Machine-learning estimates, not calculations

According to ML-predicted r²SCAN+rVV10, GdScO3 (001) [Pnma]/Cu2GeSe3 (010) [Cc] has a work of separation of 1.3 J/m2.
At the ML-predicted r²SCAN+rVV10 level, P42/mnm IrO2(100) on Pm-3m Na3OCl(110) (remark: this method failed a lab check: work of separation) shows a work of separation of 1.3 J/m2.
According to ML-predicted r²SCAN+rVV10, Zr(0001) on Ta3N5(011) (pseudobrookite structure) (remark: this method failed its lab check) has a work of separation of 3.1 J/m2.
At the ML-predicted r²SCAN+rVV10 level, YbSi2 (11-20) [P6/mmm]/PtSi (100) [Pnma] shows a work of separation of 2.4 J/m2.
According to ML-predicted r²SCAN+rVV10, Nb3Pt (111) [Pm-3n]/Ta (111) [Im-3m] has a work of separation of 4.6 J/m2.
According to ML-predicted r²SCAN+rVV10, Cmcm Nb2B3(111) on Fm-3m K2O(111) (remark: this method failed a lab check: work of separation) has a work of separation of 1.4 J/m2.
At the ML-predicted r²SCAN+rVV10 level, LaCuO3 (01-12) [R-3c]/ZrRh3 (100) [Pm-3m] shows a work of separation of 6 J/m2.
According to ML-predicted r²SCAN+rVV10, W(110) on Li2O(110) (antifluorite structure) (remark: this method failed a lab check: a work of adhesion's change between two substrates) has a work of separation of 1.6 J/m2.
At the ML-predicted r²SCAN+rVV10 level, I4/mmm Sr2TiO4(001) on Cmc21 ZrGeTe4(010) shows a work of separation of 0.3 J/m2.
At the ML-predicted r²SCAN+rVV10 level, I4/mmm HfH2(101) on Pm-3m SrTiO3(100) (remark: this method failed a lab check: work of separation) shows a work of separation of 1.7 J/m2.
According to ML-predicted r²SCAN+rVV10, PrHg (111) [Pm-3m]/NbRh3 (100) [Pm-3m] has a work of separation of 3.3 J/m2.
According to ML-predicted r²SCAN+rVV10, Sr3Ti2O7 (001) [I4/mmm]/PbSe (100) [Fm-3m] has a work of separation of 0.5 J/m2.